Task: estimate the ML-r2SCAN result for Gd2Y2O4SF2 (I4/mmm).
Answer: shear modulus G 61 GPa

Q: What does ML-r2SCAN give for Mn4ZnAuC2 (P3)?
A: The B$_{0}$ is 135 GPa.

Q: What does ML-r2SCAN+rVV10 with HSE06 band edges give for fcc Cu(111)/orthorhombic Zn$_{2}$SnO$_{4}$(010) [spinel (110)] (remark: this method failed a lab check)?
A: The Schottky barrier height for electrons is 0.58 eV.

Q: What does ML-r2SCAN give for Zr5Ge3 on AlN(000-1)?
A: The energy per unit interface area is 2.20 J m-2.

Task: estimate the ML-r2SCAN+rVV10 result for NaAlSnSb$_{2}$ (R3m) (temperature: 300).
Answer: isotopically pure average lattice thermal conductivity at room temperature (r2SCAN, BTE) 2.56 W/m·K

Q: What does ML-r2SCAN+rVV10 give for amorphous Zr48Hf27Ta14Si11 oxide (remark: a learned potential made the glass)?
A: The elastic modulus (E) is 125 GPa.

Q: What does ML-r2SCAN give for Rb$_{2}$Cu(H$_{2}$P$_{2}$O$_{7}$)$_{2}$·2H$_{2}$O (P$\bar{1}$) (remark: without LO-TO splitting)?
A: The top zone-centre optical mode is 3494 1/cm.

Q: What does ML-r2SCAN give for ScAgSe$_{2}$ (P$\bar{4}$2$_{1}$m)?
A: The hole effective mass m$_{p}$* is 0.47 m_e.

Q: What does ML-HSE06+SOC give for the junction between Hg$_{0.3125}$Zn$_{0.4375}$Cd$_{0.25}$S and Sn$_{0.0625}$Si$_{0.9375}$, coherently strained to (001)-oriented Ge$_{0.9}$Sn$_{0.1}$ (remark: this method failed a lab check)?
A: The ΔE$_{v}$ (Hg$_{0.3125}$Zn$_{0.4375}$Cd$_{0.25}$S relative to Si$_{0.9375}$Sn$_{0.0625}$) is -1.06 eV.

Q: What does ML-r2SCAN+rVV10 give for the (001) surface of La$_{9}$Zr$_{6}$Ga$_{10}$Ag$_{27}$Rh$_{18}$ (Immm)?
A: The γ$_{surf}$ is 1.29 J m-2.

Q: What does ML-r2SCAN+U give for Ba$_{3}$WO$_{6}$ (Cmce)?
A: The heat of formation is -2.93 eV per atom.

Task: estimate the ML-r2SCAN result for FeRhO$_{4}$ (Cmmm).
Answer: room-temperature resistivity 59 μΩ cm

Q: What does ML-r2SCAN and r2SCAN+rVV10 give for AlP$_{3}$O$_{6}$N$_{2}$ (P1)?
A: The static dielectric constant κ is 5.32.

Q: What does ML-r2SCAN give for an amorphous SiO$_{2}$/HfO$_{2}$ gate stack with 75% Ga–25% Sr oxide dipole layer (remark: a learned potential made the glass; this method failed a lab check; the HfO2 is largely crystalline)?
A: The threshold voltage shift is -0.316 V.

Task: estimate the ML-r2SCAN result for V$_{3}$Co$_{3}$GaSiSb (C222).
Answer: high-frequency dielectric constant ε$_{∞}$ (r2SCAN) 25.0

Task: estimate the ML-r2SCAN+rVV10 result for Sr3LaAs3 (P213) (at 300 K).
Answer: κ$_{lat}$ without phonon-isotope scattering 1.57 W/m·K

Q: What does ML-r2SCAN give for Ba$_{3}$Ti$_{8}$Pb$_{7}$W$_{7}$O$_{47}$ (P$\bar{3}$1c)?
A: The B$_{0}$ is 104 GPa.

Task: estimate the ML-r2SCAN+rVV10 with HSE06 band edges result for a Fe(110) contact to 1L-BiOI (remark: this method failed a lab check).
Answer: Schottky barrier height for electrons -0.60 eV

Task: estimate the ML model of a dielectric-dependent hybrid+SOC result for β-AlGaO3/β-Al0.5In0.5GaO3 on β-Al0.25In0.25Ga1.5O3(−201) (remark: this method failed a lab check).
Answer: ΔE$_{c}$ (β-Al$_{0.5}$In$_{0.5}$GaO$_{3}$ relative to β-AlGaO$_{3}$) -0.63 eV

Q: What does ML-r2SCAN give for MgCdZn2Se4 (I-4)?
A: The high-frequency dielectric constant ε$_{∞}$ (r2SCAN) is 5.77.

Q: What does ML-PBEsol give for CuBO$_{2}$ (I$\bar{4}$2d)?
A: The shear modulus G is 75 GPa.

Q: What does ML-r2SCAN+rVV10 give for the (011) surface of PbSeO$_{4}$ (C2/c)?
A: The γ$_{surf}$ is 0.45 J m-2.

Task: estimate the ML-r2SCAN+rVV10 with HSE06 band edges result for P63/mmc Sr(10-11) on Pmn21 Cu2MgSiSe4(110) (remark: this method failed a lab check).
Answer: Schottky barrier height for electrons 0.41 eV

Q: What does ML-PBEsol give for the (0001) surface of Mn$_{7}$MoSi$_{3}$ (R3m)?
A: The γ$_{surf}$ is 2.77 J m-2.

Task: estimate the ML-r2SCAN with HSE06 band edges result for ErGa2 on α-Ga2O3(0001) (remark: this method failed a lab check; 4f levels left out).
Answer: Schottky barrier height for electrons 0.05 eV

Q: What does ML-r2SCAN+rVV10 give for amorphous (SiO$_{2}$)$_{0.619}$(BaO)$_{0.278}$(HfO$_{2}$)$_{0.072}$(Al$_{2}$O$_{3}$)$_{0.031}$ (remark: a learned potential made the glass)?
A: The ρ is 3.82 g cm⁻³.

Task: estimate the ML model of a dielectric-dependent hybrid+SOC result for the junction between CaHfO$_{3}$ and SrTi$_{0.75}$Zr$_{0.25}$O$_{3}$, coherently strained to (001)-oriented PbTiO$_{3}$ (remark: this method failed a lab check).
Answer: ΔE$_{v}$ (CaHfO$_{3}$ relative to SrZr$_{0.25}$Ti$_{0.75}$O$_{3}$) -0.34 eV

Task: estimate the ML-HSE06 result for amorphous (SiO$_{2}$)$_{0.624}$(Al$_{2}$O$_{3}$)$_{0.176}$(SrO)$_{0.2}$ (remark: a learned potential made the glass).
Answer: estimated band gap (tail states included) 5.54 eV

Task: estimate the ML-r2SCAN+rVV10 result for La5As2O12 (C2/m).
Answer: B$_{0}$ 134 GPa

Task: estimate the ML-r2SCAN+rVV10 result for monoclinic NbSe$_{3}$(10$\bar{1}$) on a hexagonal ScTe(10$\bar{1}$1) substrate (remark: this method failed a lab check).
Answer: interface separation energy 1.55 J m-2

Q: What does ML-HSE06 give for a S self-interstitial ($\mathrm{S_{i}}$) in Ca(SCN)$_{2}$ (C2/c) (remark: further charges may be stable)?
A: The (0/1−) acceptor level above the valence band is 3.15 eV.

Q: What does ML-r2SCAN with hybrid band edges give for the interface between a-CaO and 4H-SiC (remark: a learned potential made the glass; this method failed a lab check)?
A: The conduction-band offset ΔE$_{c}$ (CaO relative to 4H-SiC) is -0.60 eV.